Estimated by a model fitted to DFT

With estimated HSE06, we obtain for the nearest-neighbour configuration of O on the N sublattice and the Mn_Si substitutional defect in β-Si3N4 a E_B (neutral) of 3.6 eV.
Calculations on substitutional tungsten on the zirconium sublattice paired with interstitial nitrogen in monoclinic ZrO2 with ML-estimated HSE06 yield a binding energy (positive if they attract) (W_Zr(+2) + N_i(+3) → W_Zr–N_i(+5)) of -0.7 eV.
Calculations on the Li_Sn-Y_Sn pair in alpha-SnO (P4/nmm) with ML-estimated HSE06 yield a fixed-charge binding energy for Li_Sn(-1) + Y_Sn(+1) → Li_Sn–Y_Sn(0) of 0.33 eV.
With surrogate HSE06, we obtain for the Lu_Al-Sc_Al pair in α-Al2O3 a binding energy (positive if they attract) (Lu_Al(+1) + Sc_Al(+1) → Lu_Al–Sc_Al(+2)) of 0.03 eV.
Calculations on a complex of a C_O substitution and a vacant O site in tetragonal SrTiO3 with ML-estimated HSE06 yield a reaction energy gain for C_O(+6) + v_O(+2) → C_O–v_O(+8) of -0.16 eV.
With ML-predicted HSE06, we obtain for the Be_Zr substitutional defect adjacent to the Mg-on-Zr substitution in Hf0.5Zr0.5O2 in hafnia's polar orthorhombic form, with Hf and Zr in alternate (001) planes a complex binding energy, Be_Zr(-2) + Mg_Zr(-2) → Be_Zr–Mg_Zr(-4) of -0.34 eV.
With ML-HSE06, we obtain for the Br_N-Ti_Al pair in wurtzite AlN a fixed-charge binding energy (q = +1) of 1.62 eV.
Calculations on one Na atom in an interstitial position next to the Cu_i defect in β-Ga2O3 with surrogate HSE06 yield an energy lowering upon pairing, Cu_i(+2) + Na_i(+1) → Cu_i–Na_i(+3) of -0.57 eV.
With ML-HSE06, we obtain for a nearest-neighbor pair of the Te vacancy and a Be_Zn substitution in zinc-blende ZnTe a binding energy (positive if they attract) (Be_Zn(0) + v_Te(0) → Be_Zn–v_Te(0)) of 0.09 eV.
With estimated HSE06, we obtain for Pt on the Si sublattice immediately neighbouring a single Pd atom replacing Si in silicon a binding energy (positive if they attract) (between neutral defects) of 1.22 eV.
With ML-HSE06, we obtain for the Co interstitial and N on the O sublattice side by side in polar orthorhombic HfO2 a binding energy of the +1 complex of 0.91 eV.
Calculations on a complex of Ta substituting for Ga and a Ni atom at an interstitial site in zinc-blende GaSb with ML-HSE06 yield a pair binding energy at total charge 0 of 0.12 eV.
With ML-estimated HSE06, we obtain for the P_C-N_i complex in C (Fd-3m) an equilibrium binding energy at the conduction band's bottom of 1.56 eV.
With ML-predicted HSE06, we obtain for the Lu-on-Ga substitution next to the Be interstitial in hexagonal GaN a neutral binding energy of 0.36 eV.
Calculations on a nearest-neighbor pair of a K interstitial and P at a Si site in α-quartz SiO2 with estimated HSE06 yield an energy released by the reaction P_Si(-1) + K_i(+1) → P_Si–K_i(0) of 2.17 eV.
With surrogate HSE06, we obtain for F on O's site next to Hf on Ti's site in rutile TiO2 a neutral complex dissociation energy of -0.1 eV.
With ML-HSE06, we obtain for a single Ta atom replacing Be with the Zn-on-Be substitution as its nearest neighbour in wurtzite BeO a binding energy (Fermi level at mid-gap) of 0.27 eV.
Calculations on the nearest-neighbour pair of the Sn-on-Ce substitution and a single K atom replacing Ce in fluorite CeO2 with surrogate HSE06 yield a binding energy with pair and constituents neutral of 0.87 eV.
With estimated HSE06, we obtain for Al on Zn's site next to interstitial F in zinc-blende ZnS (F-43m) a binding energy (Fermi level at mid-gap) of 0.74 eV.
Calculations on the nearest-neighbour pair of a single Mg atom replacing Si and one F atom in place of a host C atom in 4H-SiC with ML-HSE06 yield an equilibrium binding energy at the conduction band's bottom of 2.44 eV.
With surrogate HSE06, we obtain for the F_As substitutional defect in the first coordination shell of one O atom in place of a host As atom in zinc-blende GaAs a binding energy (positive if they attract) (F_As(0) + O_As(-1) → F_As–O_As(-1)) of 0.91 eV.
Calculations on a complex of Ag on the Cd site and a Na interstitial in zinc-blende CdTe (F-43m) with estimated HSE06 yield a binding energy (positive if they attract) (between neutral defects) of 1.8 eV.
Calculations on the nearest-neighbour pair of the W vacancy and Sb occupying one W site in 2H-WSe2 with ML-estimated HSE06 yield a complex binding energy with E_F at the valence band's top of 0.65 eV.
Calculations on a complex of the Ge_Si substitutional defect and O occupying one N site at nearest-neighbour separation in Si2N2O (Cmc21) with estimated HSE06 yield a fixed-charge binding energy for Ge_Si(0) + O_N(-1) → Ge_Si–O_N(-1) of 2.58 eV.
With surrogate HSE06, we obtain for the Cl_O-V_Si complex in HfSiO4 (I41/amd) a binding energy for E_F pinned at the conduction band's bottom of 1.58 eV.
With estimated HSE06, we obtain for an interstitial C atom with a single O atom replacing P as its nearest neighbour in ZB InP a complex binding energy for total charge 0 of 1.6 eV.
Calculations on Li substituting for Mg next to substitutional Y on the Mg sublattice in MgO (Fm-3m) with surrogate HSE06 yield a pair binding energy (Li_Mg(0) + Y_Mg(+1) → Li_Mg–Y_Mg(+1)) of 0.23 eV.
With surrogate HSE06, we obtain for titanium in place of one aluminum atom beside fluorine substituting for arsenic in zinc-blende AlAs a binding energy with the Fermi level at the valence band's top of -0.26 eV.
With estimated HSE06, we obtain for Bi on the Si sublattice in the first coordination shell of a single As atom replacing Ge in SiGe, ordered as zinc blende (the real alloy is random) a pair binding energy for a Fermi level at the valence band's top of -0.29 eV.
With ML-predicted HSE06, we obtain for a Te atom occupying an O site beside a Sb_Sn substitution in rutile SnO2 (P42/mnm) an association energy for Sb_Sn(+1) + Te_O(+2) → Sb_Sn–Te_O(+3) of -0.69 eV.
Calculations on Ti on the B sublattice next to the Ta-on-B substitution in h-BN (P63/mmc) with ML-predicted HSE06 yield a binding energy evaluated at the valence band's top of -1.1 eV.
With ML-HSE06, we obtain for substitutional Na on the Ge site and W on the Ge sublattice on neighbouring sites in rutile GeO2 a stabilization energy of the pair in Na_Ge(-3) + W_Ge(+2) → Na_Ge–W_Ge(-1) of 2.81 eV.